A lanthanum atom occupying a barium lattice site (La_{Ba}) in barium oxide (BaO) (P6_3/mmc, No. 194) (at the chemical potential limit most favorable to the defect) was studied in ML-r²SCAN with HSE06 band edges (remark: further charges may be stable), where its formation energy with Fermi level in mid gap equals -1.36 eV.
Within ML-r²SCAN+rVV10 with HSE06 band edges, a fluorine atom occupying a selenium lattice site (F_{Se}) in ScYSe3 (C2/m, No. 12) (at the chemical potential limit most favorable to the defect) (remark: further charges may be stable) is found to have a formation energy with Fermi level in mid gap of 0.44 eV.
The hydrogen interstitial (H_{i}) in ZnP2S6 (C2/c, No. 15) (at the chemical potential limit most favorable to the defect) was studied in ML-r²SCAN with HSE06 band edges (remark: further charges may be stable), where its formation energy with Fermi level in mid gap equals 1.34 eV.
Within ML-r²SCAN+rVV10 with HSE06 band edges, a germanium-on-zinc antisite (Ge_{Zn}) in ZnGeSbAs (Cc, No. 9) (at the chemical potential limit most favorable to the defect) (remark: further charges may be stable) is found to have a formation energy with Fermi level in mid gap of 1.45 eV.
Within ML-r²SCAN+rVV10 with HSE06 band edges, Al on Ga's site in BaGaAlTe4 (P4/nbm) (in the growth that favours it most) (remark: further charges may be stable) is found to have a formation energy with Fermi level in mid gap of -0.11 eV.
A rhodium atom occupying a lutetium lattice site (Rh_{Lu}) in WLu2O6 (P2_12_12_1, No. 19) (at the chemical potential limit most favorable to the defect) was studied in ML-r²SCAN with HSE06 band edges (remark: further charges may be stable), where its formation energy with Fermi level in mid gap equals 1.11 eV.
Within ML-r²SCAN with HSE06 band edges, Ga on La's site in Ga7LaAs8 (F-43m) (in the growth that favours it most) (remark: further charges may be stable) is found to have a formation energy with Fermi level in mid gap of 0.69 eV.
Within ML-r²SCAN with HSE06 band edges, F on S's site in Y2S3 (P-1) (in the growth that favours it most) (remark: further charges may be stable) is found to have a formation energy with Fermi level in mid gap of 0.16 eV.
Within ML-r²SCAN+rVV10 with HSE06 band edges, N on Te's site in AgCuAl2Te4 (I-4) (in the growth that favours it most) (remark: further charges may be stable) is found to have a formation energy with Fermi level in mid gap of 2.52 eV.
A sulfur-on-sodium antisite (S_{Na}) in In2AgNaS4 (Imma, No. 74) (at the chemical potential limit most favorable to the defect) was studied in ML-r²SCAN+rVV10 with HSE06 band edges (remark: further charges may be stable), where its formation energy with Fermi level in mid gap equals 1.28 eV.
Ho on Cd's site in RbCdCl3 (Pnma) (in the growth that favours it most) was studied in ML-r²SCAN+rVV10 with HSE06 band edges (remark: further charges may be stable), where its formation energy with Fermi level in mid gap equals -0.42 eV.
Cu on Zr's site in ThZr3O8 (P-42m) was studied in an ML model of the study of a defect (r²SCAN, against HSE06's band edges) (remark: further charges may be stable), where its defect's formation energy in mid-gap, under the growth that favours it equals 0.59 eV.
Within an ML model of the study of a defect (r²SCAN, against HSE06's band edges), the hydrogen interstitial (H_{i}) in Lu2O4 (C2/m, No. 12) (remark: further charges may be stable) is found to have a defect's formation energy in mid-gap, under the growth that favours it of 0.97 eV.
Within ML-r²SCAN with HSE06 band edges, a niobium vacancy defect (v_{Nb}) in Nb3LaO9 (C2/m, No. 12) (at the chemical potential limit most favorable to the defect) (remark: further charges may be stable) is found to have a formation energy with Fermi level in mid gap of 5.10 eV.
A cobalt atom occupying a gallium lattice site (Co_{Ga}) in Ga2GeSe (I-42d, No. 122) was studied in an ML model of the study of a defect (r²SCAN, against HSE06's band edges) (remark: further charges may be stable), where its defect's formation energy in mid-gap, under the growth that favours it equals 2.10 eV.
Within ML-r²SCAN+rVV10 with HSE06 band edges, a selenium vacancy defect (v_{Se}) in Ge2Se3SO2 (R-3, No. 148) (at the chemical potential limit most favorable to the defect) (remark: further charges may be stable) is found to have a formation energy with Fermi level in mid gap of 0.90 eV.
Within ML-r²SCAN with HSE06 band edges, a tantalum vacancy defect (v_{Ta}) in PtFeTa2Sb2 (I-42d, No. 122) (at the chemical potential limit most favorable to the defect) (remark: further charges may be stable) is found to have a formation energy with Fermi level in mid gap of 2.07 eV.
A beryllium-on-cadmium antisite (Be_{Cd}) in Cd2BeMgGe4P8 (Pm, No. 6) (at the chemical potential limit most favorable to the defect) was studied in ML-r²SCAN with HSE06 band edges (remark: further charges may be stable), where its formation energy with Fermi level in mid gap equals 0.06 eV.
Within ML-r²SCAN with HSE06 band edges, a strontium vacancy defect (v_{Sr}) in Mn3Sr2F10 (Pa-3, No. 205) (at the chemical potential limit most favorable to the defect) (remark: further charges may be stable) is found to have a formation energy with Fermi level in mid gap of -0.92 eV.
Within ML-r²SCAN+rVV10 with HSE06 band edges, a copper-on-gallium antisite (Cu_{Ga}) in GaCu2BS4 (I-4, No. 82) (at the chemical potential limit most favorable to the defect) (remark: further charges may be stable) is found to have a formation energy with Fermi level in mid gap of -0.31 eV.
Within ML-r²SCAN with HSE06 band edges, an oxygen vacancy defect (v_{O}) in GaRbSiO4 (P31c, No. 159) (at the chemical potential limit most favorable to the defect) (remark: further charges may be stable) is found to have a formation energy with Fermi level in mid gap of 1.09 eV.
A strontium atom occupying a silver lattice site (Sr_{Ag}) in InAgTeS (Cc, No. 9) (at the chemical potential limit most favorable to the defect) was studied in ML-r²SCAN+rVV10 with HSE06 band edges (remark: further charges may be stable), where its formation energy with Fermi level in mid gap equals 1.35 eV.
A nitrogen-on-molybdenum antisite (N_{Mo}) in MoCa3N4 (Pmn2_1, No. 31) (at the chemical potential limit most favorable to the defect) was studied in ML-r²SCAN with HSE06 band edges (remark: further charges may be stable), where its formation energy with Fermi level in mid gap equals 6.15 eV.
An aluminum atom occupying a tin lattice site (Al_{Sn}) in pabstite (SnBaSi3O9) (at the chemical potential limit most favorable to the defect) was studied in ML-r²SCAN with HSE06 band edges (remark: further charges may be stable), where its formation energy with Fermi level in mid gap equals 0.30 eV.
Within an ML model of the study of a defect (r²SCAN, against HSE06's band edges), the hydrogen interstitial (H_{i}) in CaBaSi (Pnma, No. 62) (remark: further charges may be stable) is found to have a defect's formation energy in mid-gap, under the growth that favours it of 0.41 eV.
A fluorine atom occupying an oxygen lattice site (F_{O}) in In3PO4 (P6_3, No. 173) (at the chemical potential limit most favorable to the defect) was studied in ML-r²SCAN with HSE06 band edges (remark: further charges may be stable), where its formation energy with Fermi level in mid gap equals 1.11 eV.
Within an ML model of the study of a defect (r²SCAN, against HSE06's band edges), a fluorine atom occupying a selenium lattice site (F_{Se}) in Cd4OSe3 (Pmn2_1, No. 31) (remark: further charges may be stable) is found to have a defect's formation energy in mid-gap, under the growth that favours it of -0.12 eV.
Within ML-r²SCAN with HSE06 band edges, a gallium-on-silver antisite (Ga_{Ag}) in ScGaAg2S4 (I-4, No. 82) (at the chemical potential limit most favorable to the defect) (remark: further charges may be stable) is found to have a formation energy with Fermi level in mid gap of 1.56 eV.
Within ML-r²SCAN with HSE06 band edges, F on O's site in Sr3WO6 (R-3) (in the growth that favours it most) (remark: further charges may be stable) is found to have a formation energy with Fermi level in mid gap of -0.57 eV.
Li on Zn's site in Cu2ZnSiSe2S2 (C2) (in the growth that favours it most) was studied in ML-r²SCAN with HSE06 band edges (remark: further charges may be stable), where its formation energy with Fermi level in mid gap equals -0.21 eV.
Within ML-r²SCAN with HSE06 band edges, a magnesium atom occupying a copper lattice site (Mg_{Cu}) in copper indium sulfide (CuInS2) (R-3m, No. 166) (at the chemical potential limit most favorable to the defect) (remark: further charges may be stable) is found to have a formation energy with Fermi level in mid gap of 0.64 eV.
Within an ML model of the study of a defect (r²SCAN, against HSE06's band edges), interstitial oxygen (O_{i}) in stillwellite-type calcium borophosphate (remark: further charges may be stable) is found to have a defect's formation energy in mid-gap, under the growth that favours it of 1.21 eV.